Crystal  Symmetry  System  Functional  Remark  Result
Bi8 Cr3 Ni1 O24 Ru4  #2  neutral V_O, O-rich conditions  ML-DFT-r2SCAN  -  ΔE_f 3.37 eV
Ti  P63/mmc  dilute Cu solute  ML-DFT-r2SCAN  -  heat of solution with respect to the pure elemental solute 0.38 eV
BPO₄·H₂O  #2  (100) face, from the bulk band edges  ML-r2SCAN+U  -  ionization potential 8.71 eV
Ag1 Ge1 Li1 Mg1 O4  #29  -  ML-r2SCAN+rVV10  -  rigidity modulus 30.0 GPa
Ni(111) on CaTiO3(001) (orthorhombic perovskite structure)  -  -  ML-r2SCAN+rVV10  this method failed a lab check  interfacial work of separation 1.31 J m-2
Al1 F5 H1 O1 Rb2  #3  V_H  ML-DFT-HSE06  further charges may be stable  (0/+) thermodynamic transition level above the valence band edge 0.90 eV
SrCaMoTe4  Pnma  (201) surface  ML-DFT-r2SCAN  -  surface formation energy 0.31 J m-2
Ba3Te2S  P42/mmc  -  ML-r2SCAN+rVV10  -  enthalpy of formation -2.16 eV/atom
sodium yttrium orthosilicate  #62  -  ML-DFT-r2SCAN  -  lattice contribution to the thermal conductivity at 300 K (directional average, single isotope per element, r2SCAN + BTE) 5.4 W/(m K)
Ni1 Pt1 Sr1 Zn1  #115  (001) face  ML-DFT-r2SCAN  -  vacuum work function 2.00 eV
Re(0001) coating on SrF₂(111) (fluorite type)  -  -  ML-r2SCAN+rVV10 with HSE06 band edges  -  n-type Schottky barrier height 3.38 eV
Ca1 P2 Sr2  #72  -  ML-r2SCAN and r2SCAN+rVV10  -  ε_∞ 6.75
Au1 C2 La1 O6  #15  -  ML-r2SCAN and HSE06  -  static ε_r 8.1
Ca4 O9 Sb2  #165  -  ML-DFT-r2SCAN  -  predicted band gap E_g 3.79 eV
YGa3  Pm-3m  -  ML-r2SCAN+rVV10, quasi-harmonic to first order  -  mean linear thermal expansion coefficient at 300 K from r2SCAN 17.7 ppm/°C
C3 Ga3 Nb2 Zr4  #15  -  ML-DFT-r2SCAN  -  enthalpy of formation -0.79 eV/atom
Nb₃Fe/amorphous HfO₂ stack  -  -  ML-DFT-r2SCAN  a learned potential made the glass; this method failed a lab check  EWF 3.74 eV
In2AsP  P-4m2  Mg on In's site  ML-DFT-HSE06  further charges may be stable  (-/0) thermodynamic transition level above the valence band edge 0.02 eV
Ni(111) coating on Ti-terminated TiB₂(0001) (aluminium diboride type)  -  -  ML-r2SCAN+rVV10  this method failed a lab check  interfacial work of separation 5.57 J m-2
In3 Pd1 Sr4  #123  (100) face  ML-DFT-r2SCAN  -  surface formation energy 0.72 J m-2
La₀.₅Bi₀.₅GaO₃/La₀.₅Y₀.₅Al₀.₅Sc₀.₅O₃ heterojunction grown on SrTiO₃(001)  -  -  an ML model of a dielectric-dependent hybrid + SOC  this method failed a lab check  CBO (La₀.₅Y₀.₅Al₀.₅Sc₀.₅O₃ relative to La₀.₅Bi₀.₅GaO₃) 1.78 eV
MgBe6N4  P3m1  (10-10) surface  ML-RPBE  -  E_ad of N using RPBE -0.04 eV
Co1 Ga1 O3  #8  -  ML-DFT-r2SCAN  -  rigidity modulus 91 GPa
CdTe/AlAsSb (Sb fraction 0.4375) heterojunction grown on CdTe(001)  -  -  ML-HSE06 + SOC  this method failed a lab check  VBO (CdTe relative to AlAs₀.₅₆₂₅Sb₀.₄₃₇₅) -0.42 eV
Cl8 Cu1 Ga1 I2 Si2  #2  -  ML-r2SCAN+rVV10  -  bulk modulus B_0 9.1 GPa
Se1 Te1 Zn2  #160  Ag_Zn  an ML model of the study of a defect (r2SCAN+rVV10, against HSE06's band edges)  further charges may be stable  defect formation energy (DFE) with E_F at the center of the band gap, under defect-favoring growth conditions 0.13 eV
B2 Co5 La2 Mn1  #127  -  ML-DFT-r2SCAN  -  rigidity modulus 57 GPa
Gd3GaO6  R-3  -  ML-HSE06, on the structure from r2SCAN+rVV10  -  ε_∞ 3.85
In3 Ni4 Sb1  #191  (202̄1) face  ML-DFT-r2SCAN  -  vacuum work function 4.40 eV
W5Si3 on Si(001)  -  -  ML-r2SCAN with HSE06 band edges  this method failed a lab check  n-type Schottky barrier height 0.59 eV
Al3 Cr1 Ta1 Ti4 U1  #44  -  ML-DFT-r2SCAN  -  predicted band gap E_g 0.00 eV
Ge₃₁As₃₁Te₃₈ glass  -  -  ML-r2SCAN with HSE06's shift  a learned potential made the glass; this method failed a lab check  predicted Tauc optical gap 0.53 eV